Estimates, from a fitted model

# ML-estimated band gap [electron volts]; ML-estimated formation enthalpy [eV/atom]; ML-estimated Debye temperature Θ_D [kelvins]; ML-estimated rigidity [GPa]
Al2CoSe4: 2.06 -0.87 250 22.6
CuK(PSe4)2: 1.70 -0.33 160 8.8
Zr0.9Hf0.1Se2: 1.07 -1.50 220 23.3
In0.25Ga0.75As: 1.09 -0.37 310 40.0
Ba6GeTe2SeS5: 2.11 -1.97 200 20.1
K1.96Rb0.04NaI3: 5.56 -1.62 140 6.7
SrMg2Al2As4: 1.44 -0.81 310 33.6
BaZn2SnO4: 3.00 -1.99 300 34.2
NaAl4BSe8: 3.20 -0.97 220 15.4
Sr3N2: 0.99 -0.70 290 27.1
Cs3AlSe3: 3.29 -1.44 130 6.7
PrMn0.95Cr0.05O3: 1.15 -2.96 430 67
Sr0.3Mg0.7Fe2O4 (Fd-3m): 1.85 -2.15 570 68
HoPS4: 3.07 -1.21 270 21.1
Sr0.02Pb0.98HfO3: 3.54 -2.74 360 73
Na2P3: 1.34 -0.43 330 16.3